Machine-learning estimates for known or invented materials.

Crystal, Symmetry, System, Method, Remark, Result
zinc metaphosphate, #15, "point defect F_O, Δμ at the growth limit of lowest defect ΔHf", ML-r2SCAN with HSE06 band edges, further charges may be stable, defect formation energy at the valence band maximum (q = 0) 2.48 eV
Ga2Mg2S5, #164, -, ML-r2SCAN+rVV10, -, net magnetization 0.000 μB per atom